Estimates, from a fitted model

Columns: ML-estimated direct energy gap [eV]; ML-estimated band gap [eV]
ZrCu$_3$Se$_4$, 1.7 1.57
Ba$_4$NaGe$_3$Se$_{10}$Br, 2.4 2.16
MgDyCuSe$_3$, 2.1 1.95
K$_2$AgNdBr$_{2.2}$I$_{3.8}$, 3.3 3.03
CuFe$_{0.9}$Ag$_{0.1}$S$_2$, 0.70 0.48
Cs$_2$AgBiI$_{3.4}$Br$_{2.6}$, 2.2 2.07
CuIn$_{0.68}$Al$_{0.32}$S$_2$, 2.0 1.90
EuErCuSe$_3$, 1.7 1.78